bismuth niobate (BiNbO₄) (space group #30) by ML-r²SCAN -> refraction index 2.4
Ag₂BeSnS₄ (space group #31) by ML-r2SCAN+rVV10 shifted to the HSE06 gap -> α_direct at λ = 589 nm 3 per μm
SrLaCu₂Sb₂ (space group #164) by ML-r2SCAN+rVV10 -> DOS at EF with SOC 0.41 per eV per atom
LiSrCrF₆ (space group #149) by ML-r2SCAN+U -> net magnetic moment μ 0.36 μB per atom